# Values estimated by a neural network for real and hypothetical materials

Calculations on monoclinic AgCdAlTe3 (Cc) with ML-r2SCAN and PBEsol+U yield a refractive index (RI) of 2.92.